Ba2YSbO6 (space group Fm-3m, #225) | ML-HSE (remark: without LO-TO splitting) | highest-frequency Γ mode without LO–TO splitting: 782 1/cm
Be7ReSi14Hg7P31 (space group I-4, #82), temperature: 300 | ML-r²SCAN | mean κ_lat at 300 K with no phonon–isotope scattering (r2SCAN phonon BTE): 7.1 W/(m·K)
MgIn on 4H-SiC(000-1) | ML-r²SCAN | energy per unit interface area: 1.44 J m⁻²
SrMnGaP (space group P4/nmm) | ML-r²SCAN+rVV10 | bare plasma frequency ω_pl: 3.92 eV